Estimated by a model fitted to DFT

Calculations on Pmmn TaNi3(001) on I41/amd Sn(100) with surrogate r²SCAN+rVV10 yield an interface separation energy of 2.89 J m⁻².
With surrogate r²SCAN+rVV10, we obtain for Pd(100) covered by Ru(10-11) an interface separation energy of 4.7 J m⁻².
With surrogate r²SCAN+rVV10, we obtain for Pm-3m Cu3Au(100) on Pnma SrH2(100) (remark: this method failed a lab check: work of separation) an interface separation energy of 1.64 J m⁻².
Calculations on PmPo(100) covered by Nb2AlC(10-10) with surrogate r²SCAN+rVV10 yield an interface separation energy of 1.48 J m⁻².